Machine-learning estimates, not calculations

## monoclinic HfO2, C_Hf-Cu_i complex
ML-predicted HSE06 results
neutral complex dissociation energy: 2.96 eV